| crystal | symmetry | case | method | defect formation energy [eV] |
|---|---|---|---|---|
| Fe3Sr2O8 | P-1 | V_O^0, O-rich | ML-r2SCAN meta-GGA | 1.30 |
| BeNaN | P213 | V_Na^0, Na-rich | ML-r2SCAN meta-GGA | 1.79 |